Machine-learning estimates for materials that may not exist (not first-principles results).

With ML-r2SCAN+rVV10, we obtain for a rhodium (111) contact to monolayer platinum diselenide a work of adhesion W_adh for rigid separation of 1.8 J/m^2.
With ML-r2SCAN+rVV10, we obtain for a CuZn (110) contact to monolayer tin selenide a work of adhesion W_adh for rigid separation of 1.0 J/m^2.
With ML-r2SCAN+rVV10, we obtain for a molybdenum (111) contact to monolayer molybdenum disulfide a work of adhesion W_adh for rigid separation of 2.1 J/m^2.
With ML-r2SCAN+rVV10, we obtain for monolayer MoTe2 on NiSi2(111) a work of adhesion W_adh for rigid separation of 0.4 J/m^2.
Calculations on monolayer phosphorene on NiTe2 with ML-r2SCAN+rVV10 yield a work of adhesion W_adh for rigid separation of 0.3 J/m^2.
With ML-r2SCAN+rVV10, we obtain for a cobalt disilicide (111) contact to monolayer hafnium disulfide a work of adhesion W_adh for rigid separation of 0.4 J/m^2.
Calculations on a gallium (010) contact to monolayer tin disulfide with ML-r2SCAN+rVV10 yield a work of adhesion W_adh for rigid separation of 5.7 J/m^2.
Calculations on a tin (101) contact to monolayer bismuth oxyiodide with ML-r2SCAN+rVV10 yield a work of adhesion W_adh for rigid separation of 0.3 J/m^2.